Properties predicted by machine learning for materials that may not exist (not calculations).

BaMg(PO4)2 (C2/m), Ba–Mg exchange defect, charge: 0; ML-r²SCAN+U; E_f (close antisite pair): 3.6 eV
amorphous Fe0.72Zr0.08Cr0.04P0.16; ML-r²SCAN (remark: a learned potential made the glass); formation energy E_f: -0.1 eV/atom
Sn (Im-3m), Ti at infinite dilution; ML-r²SCAN; solution energy relative to the elemental solute: 0.5 eV
AlSbO4 (P21212), (101) surface; ML-r²SCAN+rVV10; surface energy per unit area: 1.8 J m-2
Y5SbSe5 (C2/m); ML-r²SCAN; estimated band-gap energy: 0.0 eV
YFe4Al (P6/mmm); ML-PBEsol; electron-phonon resistivity at 300 K: 29 μΩ-cm
CoCu8 (P-3m1); ML-r²SCAN; estimated band-gap energy: 0.0 eV
a-Zr0.9Sc0.1O1.95/Ge; ML-r²SCAN with hybrid band edges (remark: a learned potential made the glass; this method failed a lab check); ΔEc (barrier for electrons): 2.2 eV
TcTi5C6 (P63/mcm); ML-r²SCAN; shear modulus: 195 GPa
Ti with In in solid solution (400 K); ML-r²SCAN; free energy of grain boundary segregation: -0.2 eV
PbZrO3 (Imma); ML-r²SCAN+U; low-frequency dielectric constant: 131
Ba3Sc2GeO8 (P4/mmm); ML-r²SCAN; estimated band-gap energy: 2.7 eV